Q: What does ML-r2SCAN+rVV10 give for Ta(110) on a Ta-terminated TaN(10$\bar{1}$1) (tungsten carbide structure) substrate (remark: this method failed a lab check)?
A: The work of adhesion (at most twice the metal's surface energy) is 4.4 J/m².